Estimated by a model fitted to DFT

Crystal & Functional & Remark & Interfacial work of separation [J m-2] \\
\hline
face-centered cubic Pb (111) covered by tetragonal TiGa₃ (112) & ML-predicted r2SCAN+rVV10 & - & 1.37 \\
cubic MgPd (110) covered by hexagonal Be (10-11) & ML-predicted r2SCAN+rVV10 & - & 2.89 \\
α-Ga (100) covered by trigonal NiTe₂ (0001) & ML-predicted r2SCAN+rVV10 & - & 0.72 \\
cubic CuBr (110) covered by body-centered tetragonal Pa (110) & ML-predicted r2SCAN+rVV10 & this method failed a lab check: work of separation & 2.13 \\
P42/mnm V8N(100) on P4/nmm PbClF(001) & ML-predicted r2SCAN+rVV10 & this method failed a lab check: work of separation & 1.62 \\
tetragonal Ba₂Nb₅O₉ (001) covered by tetragonal Hf₃Te₂ (001) & ML-predicted r2SCAN+rVV10 & - & 0.79 \\
Fm-3m TbAs(100) on Fd-3m YNi2(100) & ML-predicted r2SCAN+rVV10 & - & 2.18 \\
cubic GaP (100) covered by monoclinic Co₂Al₉ (001) & ML-predicted r2SCAN+rVV10 & this method failed a lab check: work of separation & 2.05 \\
B1 NdSb (100) covered by bcc Cs (100) & ML-predicted r2SCAN+rVV10 & - & 0.4 \\
hexagonal Co (10-11) covered by cubic V₃Si (100) & ML-predicted r2SCAN+rVV10 & - & 4.54 \\
tetragonal BaSrTi₂O₆ (110) [perovskite (100)] covered by t-ZrO₂ (001) & ML-predicted r2SCAN+rVV10 & - & 1.46 \\
cubic ScAuSn (110) covered by cubic Ir (100) & ML-predicted r2SCAN+rVV10 & this method failed a lab check: work of separation & 4.27 \\